- RhIn on c-BN(110): ML-r2SCAN with HSE06 band edges (remark: this method failed a lab check) electron injection barrier 2.70 eV
- Mg₃GeI₈ in R-3m, rhombohedral: ML-r2SCAN+rVV10 effective mass (holes) 1.33 m₀
- Ca₃C₆P₂ in P-3m1, trigonal: ML-r2SCAN elastic shear modulus 60 GPa
- MgSnP₁₄ in Pnma, orthorhombic, P interstitial migration, path: the easiest: ML-HSE06 on a learned potential's paths barrier height for migration 0.74 eV
- Ca₃Gd₄O₉ in R32, rhombohedral, (10-11)-oriented surface, from the bulk band edges: ML-r2SCAN ionization potential 4.99 eV
- GaScSb in F-43m, cubic: ML-r2SCAN enthalpy of formation -0.50 eV atom⁻¹
- crystalline Pt₃Tc/amorphous ZrO₂ interface: ML-r2SCAN (remark: a learned potential made the glass; this method failed a lab check) effective work function of the metal on the dielectric 4.91 eV
- Lu₃Al₆HO₁₄ in Immm, orthorhombic, Lu vacancy migration, ion charge: 3, path: the easiest: ML-r2SCAN on a learned potential's paths barrier height for migration 2.71 eV